Estimated by a model fitted to DFT

ML-r²SCAN+rVV10 run on cubic RuAl (100)/tetragonal BaO2 (001) interface (remark: this method failed a lab check: work of separation) finished: work of interfacial separation = 3.55 J m-2
ML-r²SCAN+rVV10 run on hexagonal WC (10-11)/orthorhombic ZnAs (100) interface (remark: this method failed a lab check: work of separation) finished: work of interfacial separation = 2.35 J m-2
ML-r²SCAN+rVV10 run on cubic CoGa (110)/C49 ZrSi2 (021) interface finished: work of interfacial separation = 3.01 J m-2
ML-r²SCAN+rVV10 run on Ru(0001) on ZrO2(001) (baddeleyite structure) (remark: this method failed a lab check: a work of adhesion's change between two substrates) finished: work of separation (WoS) = 1.69 J m-2
ML-r²SCAN+rVV10 run on orthorhombic CrB (111)/orthorhombic AuSn4 (001) interface finished: work of interfacial separation = 1.64 J m-2
ML-r²SCAN+rVV10 run on cubic PdCu3 (110)/ferroelectric orthorhombic HfO2 (210) interface (remark: this method failed a lab check: work of separation) finished: work of interfacial separation = 1.48 J m-2
ML-r²SCAN+rVV10 run on TaN (11-20) [P-62m]/cubic LuNiSb (100) interface (remark: this method failed a lab check: work of separation) finished: work of interfacial separation = 2.52 J m-2
ML-r²SCAN+rVV10 run on B2 SmRh (110)/tetragonal AlInAs2 (100) [zincblende (110)] interface (remark: this method failed a lab check: work of separation) finished: work of interfacial separation = 1.97 J m-2
ML-r²SCAN+rVV10 run on rutile-type IrO2 (101)/tetragonal WSi2 (001) interface finished: work of interfacial separation = 3.71 J m-2
ML-r²SCAN+rVV10 run on W(110) on NbSi2(0001) (C40 structure) (remark: this method has passed no lab check, and failed one on pairs that react) finished: work of separation (WoS) = 4.94 J m-2
ML-r²SCAN+rVV10 run on cubic LaS (100)/cubic CaO (100) interface (remark: this method failed a lab check: work of separation) finished: work of interfacial separation = 0.6 J m-2
ML-r²SCAN+rVV10 run on orthorhombic RuB2 (001)/monoclinic SrGa4O7 (100) interface (remark: this method failed a lab check: work of separation) finished: work of interfacial separation = 2.55 J m-2